Estimates, from a fitted model

For each compound: ML-estimated enthalpy of formation ΔH_f [eV/atom]; ML-estimated volume per atom [Å³]
VLiK₂S₄ is -1.27 25.3
B₂Pt is -0.08 9.63
C2/m Ti2As3 is -0.81 17.50
Si₅Pd₆ is -0.57 14.41
InCu5 is -0.03 13.28
K₂O₃ is -1.09 17.85
rhombohedral NaGeNO (R3m) is -1.23 13.20
P3O5 is -1.98 15.48